Surrogate-model predictions

[ML-estimated r²SCAN+rVV10] Fm-3m Pb(111) on P-3m1 Li2CeP2(0001) (remark: this method failed a lab check: work of separation): work of separation = 0.65 J/m²
[ML-estimated r²SCAN+rVV10] Immm RbO(011) on I-42d AgAlSe2(103): work of separation = 0.4 J/m²
[ML-estimated r²SCAN+rVV10] I4₁/amd ScVO₄(100)/Immm Na₂PtO₂(001) interface: work of separation = 0.71 J/m²
[ML-estimated r²SCAN+rVV10] P4/mmm CuAu(101)/P4/mmm K₂PdCl₄(201) interface (remark: this method failed a lab check: work of separation): work of separation = 0.48 J/m²
[ML-estimated r²SCAN+rVV10] P6₃/mmc Mo₂GaC(0001)/P6/mmm SrPd₅(11-21) interface: work of separation = 4.03 J/m²
[ML-estimated r²SCAN+rVV10] Fm-3m LaSb(100)/P-3m1 PtS₂(0001) interface (remark: this method failed a lab check: work of separation): work of separation = 0.65 J/m²
[ML-estimated r²SCAN+rVV10] P4/nmm TaMoN(001) on P42/mnm IrO2(110): work of separation = 3.43 J/m²
[ML-estimated r²SCAN+rVV10] P4₂/mnm IrO₂(110)/Fm-3m BaF₂(110) interface (remark: this method failed a lab check: work of separation): work of separation = 1 J/m²
[ML-estimated r²SCAN+rVV10] CuPd(110) in contact with LaScO₃(100) (orthorhombic perovskite structure) (remark: this method failed a lab check: a work of adhesion's change between two substrates): work of separation = 1.34 J/m²
[ML-estimated r²SCAN+rVV10] P6₃/mmc Co(0001)/Cmce Ga(111) interface: work of separation = 3.16 J/m²
[ML-estimated r²SCAN+rVV10] I4/mcm W₂B(101)/Ibam V₆Si₅(011) interface: work of separation = 4.79 J/m²
[ML-estimated r²SCAN+rVV10] R-3m AgScO2(01-12) on I4/mcm TlInSe2(110): work of separation = 0.75 J/m²
[ML-estimated r²SCAN+rVV10] Pnma IrSi(010) on I41/a SrZnF4(101) (remark: this method failed a lab check: work of separation): work of separation = 1.56 J/m²
[ML-estimated r²SCAN+rVV10] Pnma TiB(001)/I4₁/amd Mo₂N(001) interface: work of separation = 5.51 J/m²
[ML-estimated r²SCAN+rVV10] Fm-3m CaF₂(111)/P4/nmm CaHI(001) interface: work of separation = 0.17 J/m²
[ML-estimated r²SCAN+rVV10] I4₁/amd YSi₂(001)/Fdd2 Ba₃P₄(110) interface (remark: this method failed a lab check: work of separation): work of separation = 1.14 J/m²
[ML-estimated r²SCAN+rVV10] P6₃/mmc Re(10-11)/Pm-3m ErMg(110) interface: work of separation = 3.7 J/m²
[ML-estimated r²SCAN+rVV10] Ir(001) in contact with Li₂O(110) (antifluorite structure) (remark: this method failed a lab check: a work of adhesion's change between two substrates): work of separation = 1.72 J/m²
[ML-estimated r²SCAN+rVV10] R-3c Zr₃O(10-11)/Fd-3m Si(110) interface (remark: this method failed a lab check: work of separation): work of separation = 3.56 J/m²
[ML-estimated r²SCAN+rVV10] F-43m ScPdSb(110)/F-43m GaP(110) interface: work of separation = 1.35 J/m²
[ML-estimated r²SCAN+rVV10] P6₂22 NbSi₂(0001)/C2/m NbAs₂(001) interface: work of separation = 3.23 J/m²
[ML-estimated r²SCAN+rVV10] Pm-3m TiRu(111)/Fd-3m HfW₂(100) interface: work of separation = 5.11 J/m²
[ML-estimated r²SCAN+rVV10] Cmcm ZrTe₅(010)/P6₃/mmc BaAgP(0001) interface (remark: this method failed a lab check: work of separation): work of separation = 0.63 J/m²
[ML-estimated r²SCAN+rVV10] Pm-3m NdB₆(111)/P4/mmm BaNb₇O₉(001) interface: work of separation = 1.06 J/m²